Estimated by a model fitted to DFT

| compound | method | remark | interfacial work of separation [J/m2] |
|---|---|---|---|
| hexagonal Re(10-10)/hexagonal InN(10-10) | ML-estimated r2SCAN+rVV10 | this method failed a lab check: work of separation | 2.98 |
| P-6m2 TaN(11-20) on P63/mmc RhTe(10-11) | ML-estimated r2SCAN+rVV10 | - | 2.76 |